Surrogate-model predictions for known or invented materials.

Calculations on LuCoGa(210) surface in Pnma with ML-RPBE yield an energy of oxygen adsorption with the revised Perdew–Burke–Ernzerhof (RPBE) functional of -1.49 eV.
With ML-BEEF-vdW, on RPBE's structures, we obtain for CoFe₂Ag₄(0001) surface in R-3m an O adsorption energy (BEEF-vdW) of 2.11 eV.